Approximate values from a learned model for real and hypothetical materials

ML-HSE06 hybrid DFT run on YAgSTe (P4/nmm) finished: electronic part of the relative permittivity (εel) = 8
ML-r2SCANh run on ScAsO₄ (I4₁/a) finished: electronic part of the relative permittivity (εel) = 4.0
ML-HSE06 hybrid DFT run on Mg₂Fe₅Co₅Ni₃O₃₀ (I23) finished: electronic part of the relative permittivity (εel) = 7.6
ML-HSE06, on the structure from r2SCAN+U run on Cu₂MnNb₂O₈ (C2/c) finished: electronic part of the relative permittivity (εel) = 4.9